According to ML-DFT-r2SCAN, Sr₂Ca₄NbMo₃N₁₁ [P1̄] has an effective mass of holes of 3.7 m_e.

According to ML-DFT-r2SCAN, K₂Li₄UO₆ [P3̄m1] has an effective mass of holes of 4.1 m_e.

According to ML-DFT-r2SCAN, C₉H₉N₃O₂ [P1̄] has an effective mass of holes of 7.8 m_e.

At the ML-r2SCAN+rVV10 level, Sr₃SnBr₈ [C222] shows an effective mass of holes of 2.15 m_e.

According to ML-DFT-r2SCAN, Lu₂Si₂O₇ [P4₃2₁2] has an effective mass of holes of 9.9 m_e.

At the ML-r2SCAN+rVV10 level, C5H4BrClCuSe [P21/c] shows an effective mass of holes of 8.8 m_e.

According to ML-DFT-r2SCAN, Ba2Pt(CO3)2 [C2/m] has an effective mass of holes of 1.79 m_e.

According to ML-DFT-r2SCAN, GeTeS [P2₁2₁2₁] has an effective mass of holes of 0.99 m_e.